All values below are estimates from a machine-learned model of what the named method would give, not calculations or measurements. Some random noise has been added.

The interstitial trapping energy that surrogate HSE06 assigns to the complex formed when the Ag interstitial joins the vacancy-centred N3V cluster in Ge (remark: all defects neutral) is about 3.0 eV.
Modelling a vacant site bordered by two N and two Bi in substitutional positions in Si (Fd-3m) with surrogate HSE06, one finds that the total binding energy (neutral cluster relative to all its separate neutral parts, positive if bound) is 8.7 eV.
The short answer is that the surrogate HSE06 neutral binding energy (referenced to the two isolated neutral defects, positive if pairing is favoured) for Pt on the Ge sublattice as a nearest neighbour of the Ta_i defect in germanium is 1.8 eV.
For a system consisting of an extra S atom between lattice sites and a substitutional N atom side by side in silicon, the surrogate HSE06 neutral binding energy (referenced to the two isolated neutral defects, positive if pairing is favoured) is about 2.9 eV.
At the surrogate HSE06 level, the total binding energy (energy released on assembling the neutral cluster from isolated neutral defects) for a single SiNV defect in germanium is 1.3 eV.
Question: For the Ti_i defect adjacent to the Si-on-Ge substitution in germanium, what is the neutral complex binding energy in surrogate HSE06? Answer: 0.6 eV.
This section concerns the nearest-neighbour pair of interstitial Mo and substitutional Mg in Ge (Fd-3m), whose association energy (energy released on pairing, with all species neutral) in surrogate HSE06 is 1.86 eV.
In the surrogate HSE06 description of a vacancy whose nearest neighbours include two As in Ge (Fd-3m) after capturing an extra F atom between lattice sites (remark: all defects neutral), the interstitial trapping energy is 1.88 eV.
Based on surrogate HSE06, the defect-pair binding energy (all species neutral, positive for attraction) for a single Bi atom replacing Ge and a single Pt interstitial in adjacent positions in the SiGe lattice is estimated at 0.6 eV.
